Surrogate-model predictions

Calculations on Ge(111) on a BaZnOS(011) substrate with ML-estimated r2SCAN+rVV10 yield a work of separation W<sub>sep</sub> of 0.99 J m-2.
Calculations on Fm-3m Ag(110) on P-3m1 Zr5Te6(10-11) with ML-estimated r2SCAN+rVV10 yield a work of separation W<sub>sep</sub> of 1.14 J m-2.
Calculations on Ti(0001) on Ta2B(101) (CuAl2 structure) with ML-estimated r2SCAN+rVV10 (remark: this method has passed no lab check, and failed one on pairs that react) yield a work of separation W<sub>sep</sub> of 4.78 J m-2.
With ML-estimated r2SCAN+rVV10, we obtain for BaO-terminated BaSnO<sub>3</sub>(001) covered by Sr(001) (remark: this method failed a lab check: a work of adhesion's change between two substrates) a work of separation W<sub>sep</sub> of 0.88 J m-2.
Calculations on C2/m Nb2Se(100) on P21/m ZrSe3(001) with ML-estimated r2SCAN+rVV10 (remark: this method failed a lab check: work of separation) yield a work of separation W<sub>sep</sub> of 1.28 J m-2.
Calculations on Fm-3m Ca(100) on P-6m2 ZrTe(11-20) with ML-estimated r2SCAN+rVV10 yield a work of separation W<sub>sep</sub> of 1.35 J m-2.
Calculations on Ti<sub>5</sub>Al<sub>2</sub>C<sub>3</sub>(0001) on a TbMg(110) substrate with ML-estimated r2SCAN+rVV10 yield a work of separation W<sub>sep</sub> of 2.7 J m-2.
With ML-estimated r2SCAN+rVV10, we obtain for Ta<sub>5</sub>B<sub>6</sub>(010) on an Ir(111) substrate a work of separation W<sub>sep</sub> of 6.73 J m-2.
Calculations on Cmcm TiSi2(001) on Pbcn Mo2C(111) with ML-estimated r2SCAN+rVV10 yield a work of separation W<sub>sep</sub> of 3.98 J m-2.
With ML-estimated r2SCAN+rVV10, we obtain for A15 W(110) on a LiB<sub>3</sub>O<sub>5</sub>(100) substrate (remark: this method failed a lab check: work of separation) a work of separation W<sub>sep</sub> of 1.33 J m-2.
With ML-estimated r2SCAN+rVV10, we obtain for P4/mmm TaRu(110) on Fm-3m MgO(100) (remark: this method failed a lab check: work of separation) a work of separation W<sub>sep</sub> of 1.23 J m-2.
With ML-estimated r2SCAN+rVV10, we obtain for Sb(01-15) on a CaUO<sub>4</sub>(01-12) substrate (remark: this method failed a lab check: work of separation) a work of separation W<sub>sep</sub> of 0.39 J m-2.